Estimates only: a machine-learned model predicted what each named method would give, and no value below is a calculation or measurement. Some random noise has been added.

The value we adopt for the ML-predicted HSE06 interstitial binding energy (relative to the existing neutral cluster and a distant neutral interstitial, positive if bound) of interstitial Ni held at a single Ge2V defect in Si is about 4.06 eV.
[ML-predicted HSE06] The defect-defect binding energy for Li at a site normally held by Ge immediately neighbouring the La_Ge substitutional defect in SiGe, ordered as zinc blende (the real alloy is random) (remark: all defects neutral) is 1.8 eV.
With the ML-predicted HSE06 functional, the interstitial trapping energy (energy before capture minus energy after, neutral charge states throughout) for the defect in Ge (Fd-3m) made by adding an interstitial Al atom to a cluster of one B substituted next to a vacancy works out to 6.2 eV.
The ML-predicted HSE06 value of the association energy (energy released on pairing, with all species neutral) for Br on a host lattice site and substitutional S on the Ge site in adjacent positions in the germanium lattice is about 1.9 eV.
